Sr2DySb2 [P-3m1, no. 164] | ML-r2SCAN+rVV10 | plasma frequency 2.2 eV
CaIrLaSn [C2/m, no. 12] | ML-r2SCAN | plasma frequency 2.4 eV
Rh13Pt3 [Amm2, no. 38] | ML-r2SCAN | plasma frequency 7.3 eV
ordered IrSn1.5Ge0.5 [R3m, no. 160] | ML-r2SCAN | plasma frequency 5.5 eV